A fitted model's guesses for known or invented materials.

ML-r2SCAN+rVV10 run on Rb2ZnTe2 (Ibam), neutral Zn vacancy, Zn-rich finished: defect formation enthalpy ΔHf = 2.54 eV
ML-r2SCAN+rVV10 run on CsRb₂NbTe₄ (P2₁/c, #14), neutral Te vacancy (V_{Te}), in the tellurium-rich limit finished: defect formation enthalpy ΔHf = 3.02 eV
ML-r²SCAN run on Ru₂Te₂SeS (P2₁, #4), neutral Se vacancy (V_{Se}), in the selenium-rich limit finished: defect formation enthalpy ΔHf = 3.52 eV
ML-r2SCAN+rVV10 run on BaAcAgSe₃ (Cc, #9), neutral Se vacancy (V_{Se}), in the selenium-rich limit finished: defect formation enthalpy ΔHf = 3.13 eV
ML-r2SCAN+rVV10 run on CsCaNpS₃ (Cmcm, #63), neutral Cs vacancy (V_{Cs}), in the cesium-rich limit finished: defect formation enthalpy ΔHf = 2.70 eV
ML-r²SCAN run on TaFe₃Ru₄ (P6̄m2, #187), neutral Ta vacancy (V_{Ta}), in the tantalum-rich limit finished: defect formation enthalpy ΔHf = 2.94 eV
ML-r²SCAN run on Mg₂Rh₂B (Cmce, #64), neutral Rh vacancy (V_{Rh}), in the rhodium-rich limit finished: defect formation enthalpy ΔHf = 2.67 eV
ML-r2SCAN+U run on MgTe₂O₅ (Pbcn, #60), neutral O vacancy (V_{O}), in the oxygen-rich limit finished: defect formation enthalpy ΔHf = 2.91 eV